This document contains no calculations or measurements, only machine-learned estimates of what each named method would give. Some random noise has been added.

ML-r2SCAN puts the relaxed work of separation for Au(111) deposited over 9.3 atoms/nm² of S on VC(001) (rock salt structure) (remark: not checked against measurements) at 0.3 J/m².
For reference, the ML-r2SCAN segregation energy (minimum dopant energy over interface sites minus its energy within the semiconductor) for the C_Si substitutional defect at the interface between ScNi2Ga and Si(111) (remark: an idealized interface) is -0.5 eV.
Note on an interface between Sb and Si(001) containing As on a host lattice site (remark: an idealized interface): segregation energy per dopant atom with ML-r2SCAN is -0.8 eV.
Result for an extra Ta atom between lattice sites at the plane of contact between YSi and SiGe(001) (remark: an idealized interface), ML-r2SCAN level, dopant segregation energy (positive if the dopant prefers the semiconductor interior to every interface site): -2.5 eV.
The relaxed work of separation (impurity left on the energetically preferred surface) that ML-r2SCAN+rVV10 assigns to W(110) on Ni2Si(210) (Co2Si structure) with 8.9 atoms/nm² of Mn trapped beneath the film (remark: this method has passed no lab check, and failed one on pairs that react) is 4.70 J/m2.
As for the Na interstitial at the boundary between Si(110) and a film of LaGe (remark: an idealized interface), the interface segregation energy with ML-r2SCAN comes out at about -1.23 eV.
At the ML-r2SCAN level, the bulk-to-interface segregation energy for the NbNi3/Si(001) heterointerface hosting Sb substituting for Si (remark: an idealized interface) is -0.78 eV.
In this work, the segregation energy (dopant energy at the best interface site minus that inside the semiconductor) for the Li interstitial located at the Si(111)/Lu3Si5 (AlB2 type with ordered vacancies) boundary (remark: an idealized interface) at the ML-r2SCAN level is about 0.0 eV.
The ML-r2SCAN data give the interface segregation energy (referenced to the dopant inside the semiconductor, negative if the best interface site attracts it) for a substitutional Ga atom sitting between the ScNi2Ga (relaxed from COD 1523490) film and the Si(111) surface (remark: an idealized interface) as -0.8 eV.
When interstitial Zn located at the Si(110)/Cr3Si boundary (remark: an idealized interface) is treated with ML-r2SCAN, the segregation energy per dopant atom is about -1.95 eV.
Density functional theory with ML-r2SCAN puts the work of separation (relaxed, with the impurity staying on whichever surface gives the lower energy) for Ru(0001) on Ni2B(101) (CuAl2 structure) with 13.4 atoms of C per square nanometre trapped beneath the film (remark: not checked against measurements) at 3.33 J/m².
At the ML-r2SCAN level, the interfacial segregation energy (energy at the preferred interface site, taking the semiconductor interior as zero) for an interface between RhIn and Si(001) containing the Mg_Si substitutional defect (remark: an idealized interface) is about -3.5 eV.
As for Cu(001)/TiSi-ended Mn5Si3-type Ti5Si3(10-11) with 2.5e14 O atoms per square centimetre between film and substrate (remark: this method has passed no lab check, and failed one on pairs that react), the work of separation (relaxed, with the impurity staying on whichever surface gives the lower energy) with ML-r2SCAN+rVV10 comes out at 2.60 J/m².
Property: work of separation (relaxed separated slabs minus the joined interface, per unit area, with the impurity on its preferred side); system: the Sn(100)/Ti-ended 211 MAX-type Ti2GaC(0001) junction incorporating 8.2 N atoms per square nanometre (remark: not checked against measurements); ML-r2SCAN value: 1.00 J/m².
Turning to one Cu atom in an interstitial position sitting between the amorphous Y2O3 film and the Si(001) surface (remark: an idealized interface; a learned potential made the glass), the ML-r2SCAN dopant segregation energy (best interface site relative to the semiconductor interior, negative if the interface is preferred) amounts to -0.7 eV.
